## MgScGaO4 (space group P4122)
ML-DFT-r2SCAN results
remark: without LO-TO splitting
top optical phonon: 700 cm-1

## RbBS3 (space group P21/c), Cl on S's site
ML-DFT-HSE06 results
remark: further charges may be stable
transition level above valence band (+1/0): 1.3 eV

## BaAu2GeS4 (space group P-1)
ML-DD-r2SCANH with spin-orbit coupling results
predicted band gap: 2.3 eV

## hexagonal Ti3Si3Au2 (space group P-6m2)
ML-DFT-r2SCAN results
bulk modulus: 147 GPa

## amorphous In30Te57S13
ML-r2SCAN+rVV10 results
remark: a learned potential made the glass
Young's modulus: 25 GPa

## monoclinic Mn2Pd8Sn (space group C2/m), neutral Mn vacancy, Mn-rich regime
ML-DFT-r2SCAN results
defect formation energy: 2.1 eV

## a-Ge43S13Te44
ML-r2SCAN+rVV10 results
remark: a learned potential made the glass
density: 5.1 g/cm³

## a-Sn0.81Hf0.13In0.06O1.97
ML-r2SCAN+rVV10 results
remark: a learned potential made the glass
formation energy: -2.0 eV/atom

## VCrB8 (space group P42/mmc)
ML-DFT-r2SCAN results
shear modulus: 221 GPa

## a-Si0.7B0.12Al0.1Zr0.08OxNy (N/(N+O) = 0.58)
ML-r2SCAN+rVV10 results
remark: a learned potential made the glass
density: 3.0 g/cm³

## β-Al1.5In0.5O3/β-Ga2O3 heterojunction grown on β-In0.25Ga1.75O3(010)
an ML model of a dielectric-dependent hybrid with spin–orbit coupling results
remark: this method failed a lab check
electron barrier from the first layer into the second: -0.9 eV

## LaTe/SiGe (100) Schottky junction
ML-r2SCAN with HSE06 band edges results
remark: this method failed a lab check
electron barrier: 0.6 eV